Learned estimates of DFT results for real and hypothetical materials

monolayer PtTe2 on TiTe2 / ML-r2SCAN+rVV10 / unrelaxed work of adhesion 0.28 J/m^2
TiS3 monolayer supported on AuAl2 (111) / ML-r2SCAN+rVV10 / unrelaxed work of adhesion 1.66 J/m^2
WSe2 monolayer supported on Au (100) / ML-r2SCAN+rVV10 / unrelaxed work of adhesion 0.70 J/m^2
WSe2 monolayer supported on Pt3Sn (111) / ML-r2SCAN+rVV10 / unrelaxed work of adhesion 0.79 J/m^2
MoSi2N4 monolayer supported on Ag (111) / ML-r2SCAN+rVV10 / unrelaxed work of adhesion 0.45 J/m^2
GaSe monolayer supported on Rh (100) / ML-r2SCAN+rVV10 / unrelaxed work of adhesion 1.29 J/m^2
HfS2 monolayer supported on Sn (100) / ML-r2SCAN+rVV10 / unrelaxed work of adhesion 0.40 J/m^2
PtS2 monolayer supported on Ni (100) / ML-r2SCAN+rVV10 / unrelaxed work of adhesion 2.09 J/m^2